Machine-learning estimates, not calculations

formula & functional & remark & result \\
\hline
Cmm2 V$_{2}$MoO$_{8}$(010) on R3m InSe(0001) & estimated r2SCAN+rVV10 & - & work of interfacial separation 0.27 J/m² \\
film of Pd(001) on La$_{2}$O$_{3}$(0001) & estimated r2SCAN+rVV10 & this method failed a lab check: a work of adhesion's change between two substrates & work of separation (WoS) 1.33 J/m² \\
Im$\bar{3}$m Fe(100) on Pm$\bar{3}$m Sr$_{3}$BiN(100) & estimated r2SCAN+rVV10 & this method failed a lab check: work of separation & work of interfacial separation 1 J/m² \\
P6$_{3}$/mmc MnSb(10$\bar{1}$0) on P$\bar{6}$m2 MoC(11$\bar{2}$0) & estimated r2SCAN+rVV10 & - & work of interfacial separation 2.44 J/m² \\
Fm$\bar{3}$m CdF$_{2}$(111) on Fm$\bar{3}$m LiBr(100) & estimated r2SCAN+rVV10 & - & work of interfacial separation 0.4 J/m² \\
P2$_{1}$/m Ta$_{2}$Se$_{3}$(10$\bar{1}$) on P6$_{3}$/mmc Mg(10$\bar{1}$0) & estimated r2SCAN+rVV10 & - & work of interfacial separation 0.69 J/m² \\
Fm-3m Co(111) on I4/mmm Y2BiO2(101) & estimated r2SCAN+rVV10 & - & work of interfacial separation 1.62 J/m² \\
Pnma ThSe$_{2}$(001) on P6$_{3}$/mmc BaAgP(0001) & estimated r2SCAN+rVV10 & - & work of interfacial separation 1.14 J/m² \\
P21/m Ir4Si5(100) on Fm-3m Pt(111) & estimated r2SCAN+rVV10 & - & work of interfacial separation 3.65 J/m² \\
Im$\bar{3}$m Na(110) on Fm$\bar{3}$m LaSe(100) & estimated r2SCAN+rVV10 & - & work of interfacial separation 0.42 J/m² \\
I4/mcm Ta$_{5}$Ge$_{3}$(110) on P4$_{1}$2$_{1}$2 SiO$_{2}$(100) & estimated r2SCAN+rVV10 & this method failed a lab check: work of separation & work of interfacial separation 2.9 J/m² \\
R-3m PtCoO2(0001) on Pnna BiTaO4(010) & estimated r2SCAN+rVV10 & this method failed a lab check: work of separation & work of interfacial separation 1.7 J/m² \\